Values estimated by a neural network for materials that may not exist.

Crystal, Theory, Remark, Predicted Tauc gap energy ET [eV]
a-Al₀.₅Si₀.₄₁Ta₀.₀₉O₁.₇₉₅, ML-r²SCAN with HSE06's shift, a learned potential made the glass; this method failed a lab check, 5.56
a-Al₀.₆₁Si₀.₃₉OxNy (N/(N+O) = 0.11), ML-r²SCAN with HSE06's shift, a learned potential made the glass; this method failed a lab check, 5.72
amorphous Se48Zn39W13 oxide, ML-r²SCAN with HSE06's shift, a learned potential made the glass; this method failed a lab check, 4.31
a-S₂₇Si₁₁Sr₁₈Te₄₄, ML-r²SCAN with HSE06's shift, a learned potential made the glass; this method failed a lab check, 1.27
a-B₀.₈₉Al₀.₁₁OxNy (N/(N+O) = 0.53), ML-r²SCAN with HSE06's shift, a learned potential made the glass; this method failed a lab check, 4.92
a-Zr₀.₄Y₀.₃₅Hf₀.₂₅O₁.₈₂₅, ML-r²SCAN with HSE06's shift, a learned potential made the glass; this method failed a lab check, 5.26
amorphous Ta89Si11 oxynitride with 16% N, ML-r²SCAN with HSE06's shift, a learned potential made the glass; this method failed a lab check, 3.89
a-Si₀.₄₅La₀.₃₉Hf₀.₁₆O₁.₈₀₅, ML-r²SCAN with HSE06's shift, a learned potential made the glass; this method failed a lab check, 6.15